| Compound | Symmetry | Case | Functional | Remark | Result |
|---|---|---|---|---|---|
| Sr3Sc gate electrode on a-HfSiO4, with 4.5 O/nm² at the interface | - | - | ML-r2SCAN meta-GGA | a learned potential made the glass | unrelaxed work of separation 2.64 J m-2 |
| Ta2O5-Y2O3-SiO2 glass (37.6 mol% Ta2O5 and 22.4 mol% Y2O3, balance SiO2) | - | - | ML-r2SCAN meta-GGA | a learned potential made the glass | formation energy E_f -3.17 eV per atom |
| Ca3Nb8Al10CoSi5 | Imm2 | (152) facet | ML-r2SCAN meta-GGA | - | work function 3.89 eV |
| MnCu8ReSi2 | Pmmn | - | ML-r2SCAN meta-GGA | - | Drude plasma energy ħΩ_p 3.18 eV |
| amorphous SiO2/HfO2 with a mixed-oxide dipole layer (50% Eu, 50% Sr) | - | - | ML-r2SCAN meta-GGA | a learned potential made the glass; this method failed a lab check; the HfO2 is largely crystalline | ΔVT -0.844 V |
| CsCu2TaSe4 | Ama2 | N substituting for Se (NSe), in the growth that favours it most | ML-r2SCAN with HSE06 band edges | further charges may be stable | formation energy for EF in the middle of the band gap 1.84 eV |
| amorphous Al81B19 oxide | - | - | ML-r2SCAN+rVV10 | a learned potential made the glass | ΔEf -3.08 eV per atom |
| Mn3Cd gate electrode on a-ZrO2, with 2 O/nm² at the interface | - | - | ML-r2SCAN meta-GGA | a learned potential made the glass; this method failed a lab check | eWF 4.15 eV |
| Si0.67N0.18H0.15 glass (density 2.172 g/cm³) | - | - | ML-r2SCAN+rVV10 | a learned potential made the glass | ΔEf -0.12 eV per atom |
| LuSi on diamond(001) | - | - | ML-r2SCAN with HSE06 band edges | this method failed a lab check | Ec − EF at the interface 4.32 eV |
| interface of β-AlIn0.25Ga0.75O3 with β-Al1.5In0.25Ga0.25O3 on β-Al1.25Ga0.75O3(010) | - | - | an ML model of a dielectric-dependent hybrid+SOC | this method failed a lab check | VBM of β-AlIn0.25Ga0.75O3 relative to β-Al1.5In0.25Ga0.25O3 0.15 eV |
| BaGe4O9 | Pmmn | (001) facet, from the bulk band edges | ML-HSE06 hybrid DFT | - | ionisation energy 8.61 eV |